molybdenum disilicide (110)/1L tin monoxide by ML-r²SCAN+rVV10 with HSE06 band edges (remark: this method failed a lab check) => n-type Schottky barrier height 1.6 eV
junction between lead titanate and CaSn0.75Hf0.25O3, coherently strained to (001)-oriented La0.5Y0.5ScO3 by an ML model of a dielectric-dependent hybrid + SOC (remark: this method failed a lab check) => valence band offset of PbTiO3 with respect to CaHf0.25Sn0.75O3 1.8 eV
amorphous alumina covered by FeAg by ML-DFT (r2SCAN) (remark: a learned potential made the glass) => ideal work of separation with unrelaxed surfaces 0.5 J m-2
junction between In0.0625Al0.625Ga0.3125N and Ga0.8125Al0.1875N, coherently strained to (0001)-oriented GaN by ML-HSE06 + SOC (remark: this method failed a lab check) => valence band offset of In0.0625Al0.625Ga0.3125N with respect to Al0.1875Ga0.8125N -0.2 eV
La2Ni4BiSb3 (P-1) by ML-hybrid DFT (HSE06) => predicted band gap Eg 0.0 eV
GaCoP12N22 (Pm) by ML-r²SCAN+rVV10 => predicted band gap Eg 1.0 eV
SrLa3As4 (Pm-3m) by ML-r²SCAN+rVV10 => predicted band gap Eg 0.0 eV
amorphous SiO2/HfO2 gate stack with 75% Ge–25% Pm oxide dipole layer by ML-DFT (r2SCAN) (remark: a learned potential made the glass; this method failed a lab check; the HfO2 is largely crystalline) => threshold voltage shift ΔVth -0.18 V
Fd-3m NdMg2(100) on Fm-3m CoSi2(110) by ML-r²SCAN+rVV10 (remark: this method failed a lab check) => ideal work of separation (W_sep) 2.8 J m-2
Mn8Sb16O33 (P1) by ML-hybrid DFT (HSE06) => predicted band gap Eg 2.0 eV
Y2Te2O7(1 1 0) surface (Fd-3m) by an ML model of the study of adsorption in HSE06+D4 (starting from r²SCAN's structures) => hydrogen adsorption energy E_ads at the HSE06-D4 level -0.7 eV
amorphous Sn0.6Ti0.4O1.45N0.36 on monolayer MoS2 by ML-r²SCAN with hybrid band edges (remark: a learned potential made the glass; this method failed a lab check) => electron injection barrier 0.2 eV